Machine-learning estimates

| crystal | symmetry | system | method | remark | ionization energy [eV] |
|---|---|---|---|---|---|
| CuCo11O16 | P2/m | (10-1) surface, from the bulk band edges | ML-r2SCAN+U | - | 5.5 |
| calcium chlorofluoride | #129 | (113) surface, from the bulk band edges | ML-r2SCAN meta-GGA | - | 7.5 |
| calcium magnesium cadmium arsenide CaMgCdAs$_2$ | #156 | (0001) surface, from the bulk band edges | ML-r2SCAN meta-GGA | - | 3.9 |
| thallium nickel gold fluoride TlNiAuF$_6$ | #163 | (10-10) surface, from the bulk band edges | ML-r2SCAN+U | - | 6.5 |
| radium calcium titanium oxide RaCa$_3$Ti$_4$O$_{12}$ | #123 | (111) surface, from the bulk band edges | ML-HSE06 hybrid DFT | - | 6.4 |
| paraelastic neodymium ultraphosphate | - | (001) surface, from the bulk band edges | ML-r2SCAN meta-GGA | 4f levels left out | 8.7 |
| copper tantalum telluride | #42 | (210) surface, from the bulk band edges | ML-r2SCAN meta-GGA | - | 4.8 |
| Be$_2$Sn$_2$As$_3$P | #5 | (100) surface, from the bulk band edges | ML-HSE06 hybrid DFT | - | 5.4 |
| LiHf$_2$(AsO$_4$)$_3$ | #167 | (10-14) surface, from the bulk band edges | ML-r2SCAN meta-GGA | - | 7.7 |
| cesium strontium bismuth oxide CsSr$_2$BiO$_5$ | #71 | (100) surface, from the bulk band edges | ML-HSE06 hybrid DFT | - | 4.8 |
| cesium palladium hydride CsPdH | #63 | (170) surface, from the bulk band edges | ML-r2SCAN meta-GGA | - | 2.7 |
| magnesium hafnium ruthenium nitride Mg$_{16}$Hf$_{15}$RuN$_{32}$ | #115 | (100) surface, from the bulk band edges | ML-HSE06 hybrid DFT | - | 4.2 |
| Y$_8$MoSi$_7$O$_{28}$ | #8 | (101) surface, from the bulk band edges | ML-HSE06 hybrid DFT | - | 5.9 |
| BaAl2S4 | Cc | (010) surface, from the bulk band edges | ML-r2SCAN meta-GGA | - | 6.4 |
| yttrium chromium oxide Y$_6$Cr$_2$O$_{15}$ | #37 | (110) surface, from the bulk band edges | ML-r2SCAN meta-GGA | - | 6.3 |
| GaSb$_4$F$_{13}$ | #82 | (110) surface, from the bulk band edges | ML-HSE06 hybrid DFT | - | 7.8 |
| VPN$_2$O$_2$ | #14 | (100) surface, from the bulk band edges | ML-HSE06 hybrid DFT | - | 8.2 |
| cesium calcium aluminum phosphide Cs$_3$Ca$_3$AlP$_4$ | #186 | (11-20) surface, from the bulk band edges | ML-r2SCAN meta-GGA | - | 2.2 |
| TaCoSr<sub>2</sub>O<sub>6</sub> | Fm-3m | (1 1 0) slab, from the bulk band edges | ML-HSE06 hybrid DFT | - | 7.7 |
| barium manganese molybdenum oxide Ba$_4$Mn$_6$MoO$_{19}$ | #123 | (113) surface, from the bulk band edges | ML-HSE06 hybrid DFT | - | 6.6 |
| thallium neodymium selenide TlNdSe$_2$ | #166 | (10-14) surface, from the bulk band edges | ML-r2SCAN+rVV10 | 4f levels left out | 4.2 |
| sodium calcium gallium arsenide Na$_{12}$CaGa$_2$As$_8$ | #198 | (100) surface, from the bulk band edges | ML-HSE06 hybrid DFT | - | 3.3 |
| chromatite (calcium chromate(VI)) | - | (101) surface, from the bulk band edges | ML-HSE06 hybrid DFT | - | 7.0 |
| lithium rhodium fluoride LiRhF$_4$ | #140 | (101) surface, from the bulk band edges | ML-r2SCAN meta-GGA | - | 7.1 |
| BiSc2O5 | C2/c | (101) surface, from the bulk band edges | ML-r2SCAN meta-GGA | - | 5.8 |
| BaCu2SnSe2O6 | P-1 | (100) surface, from the bulk band edges | ML-HSE06 hybrid DFT | - | 5.5 |
| C40H26Li2O8 | C2/c | (100) surface, from the bulk band edges | ML-r2SCAN+rVV10 | - | 5.0 |
| SrGa$_2$As$_2$O$_7$ | #8 | (11-1) surface, from the bulk band edges | ML-r2SCAN meta-GGA | - | 6.3 |
| Ac$_3$Bi$_4$O$_5$F$_{13}$ | #166 | (01-18) surface, from the bulk band edges | ML-HSE06 hybrid DFT | - | 6.6 |
| Rb$_2$Li$_2$GeO$_4$ | #2 | (001) surface, from the bulk band edges | ML-r2SCAN meta-GGA | - | 3.5 |
| Sn3O4F4 | P-1 | (001) surface, from the bulk band edges | ML-r2SCAN+rVV10 | - | 9.4 |
| CaSi$_2$O$_5$ | #15 | (110) surface, from the bulk band edges | ML-HSE06 hybrid DFT | - | 8.6 |